Machine-learning estimates, not calculations

monoclinic HfO2 in P21/c, interstitial Cu next to interstitial N | ML-estimated HSE06 | binding energy (positive if they attract) (Cu_i(+1) + N_i(-1) → Cu_i–N_i(0)): 0.86 eV
diamond cubic Si in Fd-3m, interstitial Li next to interstitial Si | ML-estimated HSE06 | binding energy (positive if they attract) (Li_i(+1) + Si_i(-1) + e⁻ → Li_i–Si_i(-1)): 1.42 eV
bixbyite indium(III) oxide in Ia3̄, #206, In-site Be paired with the H interstitial | ML-estimated HSE06 | binding energy (positive if they attract) (Be_In(0) + H_i(+1) → Be_In–H_i(+1)): 0.65 eV
θ-aluminum oxide, Al-site Lu paired with Al-site Ta | estimated HSE06 | binding energy (positive if they attract) (Lu_Al(0) + Ta_Al(+1) → Lu_Al–Ta_Al(+1)): 0.21 eV
4H-silicon carbide, Si-site B paired with the F interstitial | ML-estimated HSE06 | binding energy (positive if they attract) (between neutral defects): 3.51 eV